Learned estimates of DFT results for known or invented materials

* Li2HfSe3 (C2/m, #12), V_Se, at the defect's most favorable μ limit: ML-r²SCAN with HSE06 band edges (remark: further charges may be stable) formation energy with the Fermi level at midgap 0.33 eV
* SnO2 (P42/mnm), Cl on O's site, in the growth that favours it most: ML-r²SCAN with HSE06 band edges (remark: further charges may be stable) formation energy with the Fermi level at midgap 1.35 eV
* ordered Al2Te1.5S1.5 (Pm-3m, #221), S_i, at the defect's most favorable μ limit: ML-r²SCAN with HSE06 band edges (remark: further charges may be stable) formation energy with the Fermi level at midgap 1.57 eV
* MnN2Cl2 (C2/m, #12), V_N, at the defect's most favorable μ limit: ML-r²SCAN+rVV10 with HSE06 band edges (remark: further charges may be stable) formation energy with the Fermi level at midgap 2.18 eV